# ML estimates for possibly hypothetical materials (not simulated directly)

Within ML-DFT (r2SCAN), ordered Hg0.8Zn0.2S [Cmc2_1] is found to have a G of 17.5 GPa. the indium aluminum sulfide In5AlS9 [P6_3cm] was studied in ML-r2SCAN+rVV10 and HSE06, where its ε(0) equals 13.5.